Rough figures, taken from calculations and perturbed at random

formula	symmetry	system	method	remark	result
hafnium zirconate	Pc, No. 7	Mg dopant on a Hf site next to a Ga dopant on a Hf site (MgHf–GaHf), ordered mixed crystal	approximate DFT-HSE06	the host may rearrange around Ga_Hf–Mg_Hf(0); the host may rearrange around Mg_Hf(0)	complex binding energy for Ga$_{\mathrm{Hf}}^{0}$ + Mg$_{\mathrm{Hf}}^{0}$ -> (Ga$_{\mathrm{Hf}}$-Mg$_{\mathrm{Hf}}$)$^{0}$ (> 0 is attractive) 1.32 eV
4H-SiC	P63mc	C on Si's site next to Ti on Si's site	approximate DFT-HSE06	-	complex binding energy for C$_{\mathrm{Si}}^{0}$ + Ti$_{\mathrm{Si}}^{0}$ -> (C$_{\mathrm{Si}}$-Ti$_{\mathrm{Si}}$)$^{0}$ (> 0 is attractive) 0.1 eV
diamond cubic elemental silicon	Fd$\bar{3}$m, No. 227	substitutional Bi dopant next to a substitutional Au dopant (BiSi–AuSi)	approximate DFT-HSE06	-	complex binding energy for Fermi energy at mid-gap (> 0 is attractive) 0.4 eV
m-hafnium dioxide	-	interstitial N next to a Ta dopant on a Hf site (N$_{\mathrm{i}}$–Ta$_{\mathrm{Hf}}$)	approximate DFT-HSE06	Ta_Hf–N_i can rearrange into a lower defect; N_i can rearrange into a lower defect	complex binding energy for Ta$_{\mathrm{Hf}}^{+}$ + N$_{\mathrm{i}}^{+}$ -> (Ta$_{\mathrm{Hf}}$-N$_{\mathrm{i}}$)$^{2+}$ (> 0 is attractive) -0.58 eV
alpha-aluminium oxide	-	Ti dopant on an Al site next to a Mg dopant on an Al site (TiAl–MgAl)	approximate DFT-HSE06	-	complex binding energy for Fermi energy at the conduction band edge (> 0 is attractive) -0.23 eV